C13H13N5O in P-1, (10-1) surface, from the bulk band edges by ML-r2SCAN+rVV10 → ionisation energy 5.40 eV
Rb3CoCl5 in I4/mcm, No. 140, (001)-oriented surface, from the bulk band edges by ML-r2SCAN+U+rVV10 → ionisation energy 6.22 eV
NbIrGe in F-43m, (110) surface, from the bulk band edges by ML-DFT-HSE06 → ionisation energy 4.67 eV
BaB3O3(OH)5·H2O in P-1, No. 2, (001)-oriented surface, from the bulk band edges by ML-r2SCAN+rVV10 → ionisation energy 6.73 eV
Rb2WO4 in Pnma, No. 62, (010)-oriented surface, from the bulk band edges by ML-DFT-HSE06 → ionisation energy 7.79 eV
TcAlS in P2_1/c, No. 14, (110)-oriented surface, from the bulk band edges by ML-DFT-r2SCAN → ionisation energy 4.76 eV
Zn2Cd2Hg5Te3S6 in C2/m, (10-1) surface, from the bulk band edges by ML-DFT-r2SCAN → ionisation energy 5.50 eV
K2PtBr6 in Fm-3m, No. 225, (100)-oriented surface, from the bulk band edges by ML-DFT-HSE06 → ionisation energy 6.53 eV
La4Bi2Te3 in P-3m1, No. 164, (01-12)-oriented surface, from the bulk band edges by ML-DFT-HSE06 → ionisation energy 4.38 eV
ReSbO5 in I-4, No. 82, (312)-oriented surface, from the bulk band edges by ML-DFT-r2SCAN → ionisation energy 7.65 eV
BiVO4 in I41/a, (101) surface, from the bulk band edges by ML-DFT-r2SCAN → ionisation energy 6.12 eV
Mn2GeO5 in P-1, No. 2, (001)-oriented surface, from the bulk band edges by ML-DFT-HSE06 → ionisation energy 7.32 eV